Calculated results with some random noise added

Q: What does approximate HSE06 give for a N_O center in monoclinic HfO2 (P2_1/c)?
A: The transition level above valence band (+2/-1) is 1.76 eV.